Estimates for ideal, clean interfaces

P-6m2 ZrTe(10-10) on P63/mmc Co(0001) by ML-r2SCAN+rVV10 -> ideal work of separation 1.45 J/m2
P42/mnm SnO2(110) on Fm-3m ThO2(110) by ML-r2SCAN+rVV10 -> ideal work of separation 1.28 J/m2
strontium germanate (10-1) with an iridium oxide (110) overlayer by ML-r2SCAN+rVV10 (remark: this method failed a lab check: work of separation) -> ideal work of separation 1.31 J/m2
magnesium metavanadate (10-1) with a hexagonal cadmium selenide (10-10) overlayer by ML-r2SCAN+rVV10 -> ideal work of separation 0.36 J/m2
ScRh3 (110) with a copper monotelluride (001) overlayer by ML-r2SCAN+rVV10 -> ideal work of separation 2.13 J/m2
rubidium iodide (110) with a triclinic HZO (001) [baddeleyite (001)] overlayer by ML-r2SCAN+rVV10 -> ideal work of separation 0.38 J/m2
potassium iodide (100) with a hafnium (10-10) overlayer by ML-r2SCAN+rVV10 (remark: this method failed a lab check: work of separation) -> ideal work of separation 0.74 J/m2
magnesium titanate (01-12) with a cubic hafnium oxide (110) overlayer by ML-r2SCAN+rVV10 -> ideal work of separation 2.33 J/m2